Machine-learning estimates, not calculations

{"compound": "cubic ZnGa2O4(100)/chalcopyrite MgGeAs2(001)", "method": "ML-estimated r2SCAN+rVV10", "interface separation energy [J m-2]": 2.32}
{"compound": "monoclinic TaSb2(001)/tetragonal MoSi2(101)", "method": "ML-estimated r2SCAN+rVV10", "interface separation energy [J m-2]": 2.83}
{"compound": "hexagonal LiPd(0001)/hexagonal MoS2(0001)", "method": "ML-estimated r2SCAN+rVV10", "remark": "this method failed a lab check: work of separation", "interface separation energy [J m-2]": 1.68}
{"compound": "P-3m1 Ta2C(01-11) on I-42d AgAlTe2(103)", "method": "ML-estimated r2SCAN+rVV10", "remark": "this method failed a lab check: work of separation", "interface separation energy [J m-2]": 1.84}
{"compound": "α-W(100)/tetragonal Ti5Si4(001)", "method": "ML-estimated r2SCAN+rVV10", "interface separation energy [J m-2]": 4.84}
{"compound": "hexagonal YCu5(11-21)/rhombohedral RbTbSe2(0001)", "method": "ML-estimated r2SCAN+rVV10", "remark": "this method failed a lab check: work of separation", "interface separation energy [J m-2]": 0.48}
{"compound": "fcc Au(111)/orthorhombic IrSi(011)", "method": "ML-estimated r2SCAN+rVV10", "interface separation energy [J m-2]": 2.49}
{"compound": "P42/m PdS(001) on I4/mmm Ba2SnO4(001)", "method": "ML-estimated r2SCAN+rVV10", "interface separation energy [J m-2]": 0.96}
{"compound": "cubic MgPd(100)/tetragonal ZrAl3(001)", "method": "ML-estimated r2SCAN+rVV10", "interface separation energy [J m-2]": 3.84}
{"compound": "hexagonal ZnO(0001)A/trigonal SrZn2As2(0001)", "method": "ML-estimated r2SCAN+rVV10", "interface separation energy [J m-2]": 1.57}
{"compound": "Sc(0001)/CaTiO3(100) interface", "method": "ML-estimated r2SCAN+rVV10", "remark": "this method failed a lab check: a work of adhesion's change between two substrates", "work of interfacial separation per unit area [J m-2]": 2.67}
{"compound": "V(110)/SnO(001) interface", "method": "ML-estimated r2SCAN+rVV10", "remark": "this method failed a lab check: a work of adhesion's change between two substrates", "work of interfacial separation per unit area [J m-2]": 1.56}
{"compound": "MAX-phase Ti2AlN(10-10)/tetragonal Ba2ZrO4(110)", "method": "ML-estimated r2SCAN+rVV10", "remark": "this method failed a lab check: work of separation", "interface separation energy [J m-2]": 0.98}
{"compound": "Fe(110)/WC-terminated W2C(110) interface", "method": "ML-estimated r2SCAN+rVV10", "remark": "this method has passed no lab check, and failed one on pairs that react", "work of interfacial separation per unit area [J m-2]": 4.43}
{"compound": "P63mc GaN(10-10) on P63/mmc BN(0001)", "method": "ML-estimated r2SCAN+rVV10", "interface separation energy [J m-2]": 0.39}
{"compound": "Li(110)/Ca-terminated CaZrO3(010) interface", "method": "ML-estimated r2SCAN+rVV10", "remark": "this method failed a lab check: a work of adhesion's change between two substrates", "work of interfacial separation per unit area [J m-2]": 0.99}
{"compound": "rhombohedral Sb2Te3(0001)/rhombohedral ZnTiO3(0001)", "method": "ML-estimated r2SCAN+rVV10", "interface separation energy [J m-2]": 0.43}
{"compound": "Cu(111)/BiOCl(001) interface", "method": "ML-estimated r2SCAN+rVV10", "remark": "this method failed a lab check: a work of adhesion's change between two substrates", "work of interfacial separation per unit area [J m-2]": 0.44}
{"compound": "P4/mmm TiAlN2(110) [rock salt (100)] on Fm-3m CsF(100)", "method": "ML-estimated r2SCAN+rVV10", "remark": "this method failed a lab check: work of separation", "interface separation energy [J m-2]": 0.89}
{"compound": "Pm-3m ThRh3(111) on P41212 SiO2(101)", "method": "ML-estimated r2SCAN+rVV10", "remark": "this method failed a lab check: work of separation", "interface separation energy [J m-2]": 2.62}
{"compound": "Pm-3m ScPt(110) on C2/m In2Si2O7(010)", "method": "ML-estimated r2SCAN+rVV10", "remark": "this method failed a lab check: work of separation", "interface separation energy [J m-2]": 2.76}
{"compound": "Pb(001)/LiCl(110) interface", "method": "ML-estimated r2SCAN+rVV10", "remark": "this method failed a lab check: a work of adhesion's change between two substrates", "work of interfacial separation per unit area [J m-2]": 0.27}
{"compound": "cubic NiAl(110)/cubic ZnS(110)", "method": "ML-estimated r2SCAN+rVV10", "remark": "this method failed a lab check: work of separation", "interface separation energy [J m-2]": 0.87}
{"compound": "R-3m Bi(01-12) on I4/mcm Ta5Si3(211)", "method": "ML-estimated r2SCAN+rVV10", "interface separation energy [J m-2]": 2}
{"compound": "rhombohedral MoB2(10-14)/cubic GeTe(100)", "method": "ML-estimated r2SCAN+rVV10", "remark": "this method failed a lab check: work of separation", "interface separation energy [J m-2]": 1.68}
{"compound": "P42/mnm RuO2(100) on Pm-3m MgAu(100)", "method": "ML-estimated r2SCAN+rVV10", "interface separation energy [J m-2]": 2.82}
{"compound": "tetragonal TaMoN(001)/cubic GaSb(100)", "method": "ML-estimated r2SCAN+rVV10", "remark": "this method failed a lab check: work of separation", "interface separation energy [J m-2]": 1.3}
{"compound": "fluorite-type PtIn2(110)/cubic TaN(100)", "method": "ML-estimated r2SCAN+rVV10", "interface separation energy [J m-2]": 1.66}
{"compound": "cubic ZrRu(110)/fcc Co(100)", "method": "ML-estimated r2SCAN+rVV10", "interface separation energy [J m-2]": 4.16}
{"compound": "Fm-3m La(100) on P4/mmm TiAl(110)", "method": "ML-estimated r2SCAN+rVV10", "interface separation energy [J m-2]": 2.26}
{"compound": "hcp Lu(0001)/fluorite-type PtIn2(111)", "method": "ML-estimated r2SCAN+rVV10", "interface separation energy [J m-2]": 2.55}
{"compound": "L12 VRh3(111)/hcp Os(0001)", "method": "ML-estimated r2SCAN+rVV10", "interface separation energy [J m-2]": 6.23}